Crystal & Symmetry & Method & Estimated band-gap deformation potential dE_g/d ln V [eV] \\
\hline
VNCl$_{4}$ & #2 & ML-r²SCAN+U+rVV10 & 0.88 \\
KNaAgPS$_{4}$ & #82 & ML-r²SCAN+rVV10 & 1.37 \\